ML-r²SCAN+rVV10 gives Ti2In4SnSe6S6 in C2/m a hole effective mass mp* of 0.84 m0. ML-r²SCAN gives BaScGeWNO6 in Pmmn an average lattice thermal conductivity κL at 300 K without isotope scattering (Boltzmann transport equation, r2SCAN) of 3.6 W/mK. ML-HSE gives vanadium substituting for lutetium in SrLu2ZnMo3O14 in P2_1/c (remark: further charges may be stable) a trap level Et − Ev (0/-1) of 3.88 eV. an ML model of a dielectric-dependent hybrid with spin–orbit coupling gives the junction between β-Ga1.5In0.5O3 and β-Al0.25In0.5Ga1.25O3, pseudomorphic on β-Al0.5In0.25Ga1.25O3(010) (remark: this method failed a lab check) a barrier height for electrons going from the first layer to the second layer of 0.20 eV. ML-r²SCAN with hybrid band edges gives a-Si0.8In0.2O1.9/GaAs (remark: a learned potential made the glass; this method failed a lab check) a barrier height for electrons going from the semiconductor to the insulator of 1.77 eV. ML-r²SCAN+rVV10 predicts that a film of Na(110) on LaGaO3(100) (remark: this method failed a lab check) has a work of separation of 0.93 J m-2. ML-r²SCAN gives Ca2Co3NiB4 in C222 a heat of formation of -0.34 eV atom⁻¹. ML-GW (G0W0 from HSE06) gives Tl4SnSe8 in R3m a predicted Eg of 0.62 eV. ML-r²SCAN predicts that the (010) face of Na4PbCl6 in Cmcm has an ionization potential (IP) of 6.73 eV. ML-HSE06+D3 predicts that SnSbAsSe4 in P-6m2 has a predicted Eg of 0.20 eV. ML-r²SCAN gives K2U3O8(IO3)4 in P-1 a CBM effective mass of 41 m0. ML-r²SCAN+rVV10 predicts that NiH28C33S4N12 in P-1 has a hole effective mass mp* of 9.4 m0.